{"formula": "Ge3Ir2O3", "sg": "R-3", "case": "Ir vacancy, in the growth that favours it most", "xc": "ML-r2SCAN with HSE06 band edges", "remark": "further charges may be stable", "formation energy with the Fermi level at midgap [eV]": 1.9}
{"formula": "orthorhombic trizirconium tetranitride", "case": "H interstitial (H_i)", "xc": "an ML model of the study of a defect (r2SCAN, against HSE06's band edges)", "remark": "further charges may be stable", "defect formation enthalpy at mid-gap E_F under the growth conditions most favourable to the defect [eV]": 0.7}
{"formula": "cubic ruthenium diselenide", "case": "C replacing Se (CSe), in the growth that favours it most", "xc": "ML-r2SCAN with HSE06 band edges", "remark": "further charges may be stable", "formation energy with the Fermi level at midgap [eV]": 4.0}
{"formula": "CdCu2S3SeSn", "sg": "Cm", "case": "H interstitial (H_i)", "xc": "an ML model of the study of a defect (r2SCAN, against HSE06's band edges)", "remark": "further charges may be stable", "defect formation enthalpy at mid-gap E_F under the growth conditions most favourable to the defect [eV]": 1.3}
{"formula": "CaMg2Bi2", "sg": "P-3m1", "case": "Zn on Mg's site, in the growth that favours it most", "xc": "ML-r2SCAN+rVV10 with HSE06 band edges", "remark": "further charges may be stable", "formation energy with the Fermi level at midgap [eV]": 0.2}
{"formula": "CaO", "sg": "Fm-3m", "case": "interstitial Ca, in the growth that favours it most", "xc": "ML-r2SCAN with HSE06 band edges", "remark": "further charges may be stable", "formation energy with the Fermi level at midgap [eV]": 4.4}
{"formula": "Be6SiO8", "sg": "Pnma", "case": "In on Be's site", "xc": "an ML model of the study of a defect (r2SCAN, against HSE06's band edges, with one trapped carrier's self-interaction removed)", "remark": "further charges may be stable", "defect formation enthalpy at mid-gap E_F under the growth conditions most favourable to the defect [eV]": 2.9}
{"formula": "Ca2O3Zn", "sg": "Cmc21", "case": "N replacing O (NO), in the growth that favours it most", "xc": "ML-r2SCAN with HSE06 band edges", "remark": "further charges may be stable", "formation energy with the Fermi level at midgap [eV]": 2.7}
{"formula": "tungsten(IV) selenide", "sg": "P63/mmc", "case": "N interstitial (N_i)", "xc": "an ML model of the study of a defect (r2SCAN+rVV10, against HSE06's band edges)", "remark": "further charges may be stable", "defect formation enthalpy at mid-gap E_F under the growth conditions most favourable to the defect [eV]": 3.1}
{"formula": "ordered BaSe0.8Te0.2", "sg": "Immm", "case": "native Ba interstitial (Ba_i), in the growth that favours it most", "xc": "ML-r2SCAN+rVV10 with HSE06 band edges", "remark": "further charges may be stable", "formation energy with the Fermi level at midgap [eV]": 1.4}
{"formula": "ordered Zr0.75Ti0.25O2", "sg": "I-42m", "case": "H interstitial (H_i), in the growth that favours it most", "xc": "ML-r2SCAN with HSE06 band edges", "remark": "further charges may be stable", "formation energy with the Fermi level at midgap [eV]": 0.7}
{"formula": "PbRb2S3", "sg": "C2/m", "case": "Rb vacancy (VRb), in the growth that favours it most", "xc": "ML-r2SCAN with HSE06 band edges", "remark": "further charges may be stable", "formation energy with the Fermi level at midgap [eV]": 1.1}
{"formula": "AgSbSe", "sg": "Pnma", "case": "Sm on Ag's site, in the growth that favours it most", "xc": "ML-r2SCAN+rVV10 with HSE06 band edges", "remark": "further charges may be stable", "formation energy with the Fermi level at midgap [eV]": 2.3}
{"formula": "bismuth orthoniobate", "sg": "P-1", "case": "Na interstitial (Na_i)", "xc": "an ML model of the study of a defect (r2SCAN, against HSE06's band edges, with one trapped carrier's self-interaction removed)", "remark": "further charges may be stable", "defect formation enthalpy at mid-gap E_F under the growth conditions most favourable to the defect [eV]": 1.3}
{"formula": "RbNp2SbS8", "sg": "Cm", "case": "S on Rb's site, in the growth that favours it most", "xc": "ML-r2SCAN+rVV10 with HSE06 band edges", "remark": "further charges may be stable", "formation energy with the Fermi level at midgap [eV]": 1.0}